{"formula": "BeMgO2", "sg": "Pmc2_1", "xc": "ML-hybrid DFT (HSE06)", "estimated band gap [eV]": 6.25}
{"formula": "CrMoO5", "sg": "P4/n", "xc": "ML-r2SCAN+U+rVV10", "electron effective mass [electron masses]": 3.0}
{"formula": "amorphous Si0.66Ca0.19P0.15O1.885", "xc": "ML-r2SCAN with HSE06's shift", "remark": "a learned potential made the glass; this method failed a lab check", "estimated Tauc gap [eV]": 7.10}
{"formula": "SiMnO3", "sg": "Cmmm", "xc": "ML-hybrid DFT (HSE06)", "formation energy [eV per atom]": -2.53}
{"formula": "Na3O4Y", "sg": "Pm-3n", "case": "(110)-oriented surface", "xc": "an ML model of the study of adsorption in HSE06+D4 (starting from r2SCAN's structures)", "adsorption energy of H by HSE06+D4 [eV]": -1.33}
{"formula": "P63/mmc WS2(0001) on Pnma LaGaO3(110)", "xc": "ML-r2SCAN+rVV10 with HSE06 band edges", "valence offset (film less substrate) [eV]": 1.79}
{"formula": "Al2Pb2O5(OH)4 homobilayer (parent space group 1)", "xc": "ML-r2SCAN+rVV10", "remark": "this method failed a lab check", "work of separation [J/m²]": 0.601}
{"formula": "cubic La(100)/cubic ZnS(100) contact, lattice match 2", "xc": "ML-r2SCAN+rVV10 with HSE06 band edges", "remark": "this method failed a lab check", "electron barrier [eV]": 1.20}